These calculated values have been blurred a little, so none is exact

With approximate HSE06 hybrid DFT, we obtain for the B_Si–C_Si pair in β-trisilicon tetranitride a trap depth Ec − Et (−1/0) of 4.38 eV.

With approximate HSE06 hybrid DFT, we obtain for a vacancy of C next to a vacancy of Si in 3C-SiC (F-43m) a trap depth Ec − Et (0/+1) of 1.01 eV.

With approximate HSE06 hybrid DFT, we obtain for the P_Si–Si_Hf pair in zircon-type hafnium orthosilicate (remark: P_Si–Si_Hf(-4) may not be converged; P_Si–Si_Hf(-5) can rearrange into a lower defect; P_Si–Si_Hf(-5) may not be converged; the host may rearrange around P_Si–Si_Hf(-4)) a trap depth Ec − Et (−5/−4) of 0.87 eV.

Calculations on the N_O defect in hexagonal lanthanum(III) oxide with approximate HSE06 hybrid DFT (remark: the host may rearrange around N_O(+2)) yield a trap depth Ec − Et (0/+2) of 3.3 eV.

Calculations on a vacancy of W next to interstitial H in 2H-WSe2 (P63/mmc) with approximate HSE06 hybrid DFT (remark: at or just beyond a band edge in HSE06) yield a trap depth Ec − Et (−3/−2) of 0.39 eV.

Calculations on the Mg_Al–V_Al pair in sapphire (aluminium oxide) with approximate HSE06 hybrid DFT (remark: Mg_Al–v_Al(0) can rearrange into a lower defect; Mg_Al–v_Al can rearrange into a lower defect) yield a trap depth Ec − Et (−1/0) of 6.4 eV.

With approximate HSE06 hybrid DFT, we obtain for the C_O–N_O pair in ordered Hf0.5Zr0.5O2 (Pc) (an ordered alloy) (remark: a level of C_O–N_O may be missing) a trap depth Ec − Et (−1/0) of 1.19 eV.

Calculations on the Ge_Si–V_Si pair in elemental silicon-I with approximate HSE06 hybrid DFT (remark: the host may rearrange around Ge_Si–v_Si(-2)) yield a trap depth Ec − Et (−2/−1) of -0.08 eV.

With approximate HSE06 hybrid DFT, we obtain for the Si_Hf–Y_Hf pair in monoclinic hafnium dioxide (remark: some electrons of Si_Hf–Y_Hf(-2) may be the host's own; some electrons of Si_Hf–Y_Hf(-3) may be the host's own) a trap depth Ec − Et (−3/−2) of 0.92 eV.

With approximate HSE06 hybrid DFT, we obtain for the Si_As–V_As pair in zinc-blende boron monoarsenide (remark: Si_As–v_As(0) can rearrange into a lower defect; Si_As–v_As(-1) can rearrange into a lower defect) a trap depth Ec − Et (−1/0) of 0.35 eV.

Calculations on the F_O–V_Ge pair in rutile germanium oxide with approximate HSE06 hybrid DFT (remark: the host may rearrange around F_O–v_Ge(0); F_O–v_Ge can rearrange into a lower defect) yield a trap depth Ec − Et (−2/0) of 2.58 eV.

With approximate HSE06 hybrid DFT, we obtain for the Sn_In–V_In pair in zinc-blende indium(III) phosphide (F-43m) (remark: Sn_In–v_In can rearrange into a lower defect) a trap depth Ec − Et (−2/−1) of 0.38 eV.

Calculations on the Zn_Ga–V_Ga pair in indium gallium zinc oxide (InGaZnO4) (P2/m) (an ordered alloy) with approximate HSE06 hybrid DFT (remark: the host may rearrange around Zn_Ga–v_Ga(+2); Zn_Ga–v_Ga(+2) has rearranged away from the named sites; Zn_Ga–v_Ga(+1) can rearrange into a lower defect; the host may rearrange around Zn_Ga–v_Ga(+1)) yield a trap depth Ec − Et (+1/+2) of 2.57 eV.

Calculations on the Si_B defect in h-boron nitride with approximate HSE06 hybrid DFT yield a trap depth Ec − Et (0/+1) of 1.88 eV.

With approximate HSE06 hybrid DFT, we obtain for the C_Ga–Ca_Ga pair in wurtzite gallium(III) nitride (P63mc) a trap depth Ec − Et (0/+1) of 2.83 eV.

With approximate HSE06 hybrid DFT, we obtain for the S_O–S_O pair in wurtzite zinc(II) oxide (P63mc) a trap depth Ec − Et (0/+2) of 1.81 eV.